Values estimated by a neural network for real and hypothetical materials

Compound; Symmetry; Theory; Remark; Result
monoclinic V2Ir2GeSi; Pm; ML-r2SCAN with spin–orbit coupling; -; conduction-band spin splitting 0.0 meV
monoclinic La3Y3Cr4O14; C2/c; ML-r2SCAN+U shifted to the HSE06 gap; -; estimated absorption threshold measured from the band-gap energy 0.133 eV
Pm-3n Nb3Au(110) on P4/nmm SnO(001); -; ML-r2SCAN+rVV10 with HSE06 band edges; this method failed a lab check; barrier height ΦBp 0.26 eV
Rh(111) on HfSi(111) (FeB structure); -; ML-r2SCAN+rVV10; -; interfacial spacing d 1.33 angstrom